Compound	Symmetry	Case	Functional	Remark	Result
cubic BaMoO₃ (110) on a tetragonal AuI (001) substrate	-	-	ML-r2SCAN+rVV10 with HSE06 band edges	this method failed a lab check	electron Schottky barrier 0.84 eV
Y6Sc2Zn	P42/mnm	(201) surface	ML-DFT (r2SCAN)	-	work function 3.22 eV
Rh₂Si on top of InAs (001)	-	-	ML-DFT (r2SCAN)	-	specific interface energy γi 1.05 J m⁻²
cubic Cu (111) on a hexagonal BeO (10-10) substrate	-	-	ML-r2SCAN+rVV10 with HSE06 band edges	this method failed a lab check	electron Schottky barrier 5.12 eV
F₆HLiTi	P1	V_F⁰, F-rich	ML-DFT (r2SCAN)	-	defect formation enthalpy ΔHf 4.21 eV
FrK₃S₂	Pmc2₁	Rbᵢ	an ML model of the study of a defect (r2SCAN, against HSE06's band edges)	further charges may be stable	E_f(defect) at EF = (EV + EC)/2 for the most favorable chemical potentials 0.65 eV
O₂Si	C2/m	(20-1) surface	ML-DFT (r2SCAN)	-	IP 8.37 eV
Ag2Sc2NpS6	C2/m	-	ML-DFT (r2SCAN)	-	bulk modulus 42.7 GPa